V₄O₅ [P4₂/nmc, no. 137], Vac_V⁰, vanadium chemical potential at its upper limit; ML-r²SCAN; E_form: 1.52 eV
Sr₃Au₄Si₄ [Immm, no. 71], V_Sr⁰, strontium chemical potential at its upper limit; ML-r²SCAN; E_form: 3.61 eV
CdZr₄N₃ [P6₃/mmc, no. 194], V_N⁰, nitrogen chemical potential at its upper limit; ML-r²SCAN; E_form: 3.69 eV
YHfSi [I4/mmm, no. 139], V_Y⁰, yttrium chemical potential at its upper limit; ML-r²SCAN; E_form: 3.32 eV
ScO(OH) [I4/m, no. 87], V_O⁰, oxygen chemical potential at its upper limit; ML-r²SCAN; E_form: 4.25 eV
V5CrGe2 [P-4m2], neutral V vacancy, V-rich; ML-r²SCAN; E_form: 1.60 eV
SrV2Cr2Pb3O12 [Fm-3m], neutral O vacancy, O-rich; ML-r²SCAN; E_form: 3.28 eV
WNiMg₂ [P6₃/mmc, no. 194], V_Mg⁰, magnesium chemical potential at its upper limit; ML-r²SCAN; E_form: 1.55 eV
BeGeAs2 [I-42d], neutral Be vacancy, Be-rich; ML-r²SCAN; E_form: 2.64 eV
Ba₂HfRuO₆ [Fm3̄m, no. 225], V_O⁰, oxygen chemical potential at its upper limit; ML-r²SCAN; E_form: 4.89 eV
K2Rb11Ag2Sb5 [P63/mmc], neutral Ag vacancy, Ag-rich; ML-r2SCAN+rVV10; E_form: 0.84 eV
CsBiTe₂ [R3̄m, no. 166], V_Te⁰, tellurium chemical potential at its upper limit; ML-r2SCAN+rVV10; E_form: 2.28 eV
InGeSe [R-3m], neutral In vacancy, In-rich; ML-r2SCAN+rVV10; E_form: 2.59 eV
SrMn₇Cr₃S₁₆ [R3̄m, no. 166], V_Cr⁰, chromium chemical potential at its upper limit; ML-r2SCAN+rVV10; E_form: 3.81 eV
Ag₂MgSiS₄ [Pc, no. 7], V_S⁰, sulfur chemical potential at its upper limit; ML-r²SCAN; E_form: 2.69 eV
Ta₃RhC₂ [P6₃/mmc, no. 194], V_Rh⁰, rhodium chemical potential at its upper limit; ML-r²SCAN; E_form: 2.10 eV